Surrogate-model predictions

Task: estimate the ML-HSE06 result for a single Be vacancy as a nearest neighbour of a single Li atom replacing Be in bromellite (BeO) (remark: shallow levels aren't counted).
Answer: thermodynamic charge transition level (-1/-2) from the valence band 2.61 eV

Q: What does estimated HSE06 give for the first-neighbour pair formed by an extra Cl atom between lattice sites and substitutional F on the C site in 4H-SiC (remark: shallow levels aren't counted)?
A: The position of the +2/+1 level above the VBM is 1.89 eV.